CaLa3Pd12 (P4/mmm)
functional: ML-r2SCAN
unscreened plasma frequency: 3.88 eV

Ag1 Cu1 F8 Rb2 (Immm)
functional: ML-DD-r²SCANH with spin-orbit coupling
predicted bandgap: 5.22 eV

BaSnO3–Sr0.5Pb0.5TiO3 heterointerface on PbSnO3(001)
functional: an ML model of a dielectric-dependent hybrid + SOC
remark: this method failed a lab check
valence band offset Ev(BaSnO3) − Ev(Sr0.5Pb0.5TiO3): -1.45 eV

Ag6 Ba6 Ga10 Ti3 (Cmmm), (110) face
functional: ML-r²SCAN+rVV10
surface energy: 0.87 J m-2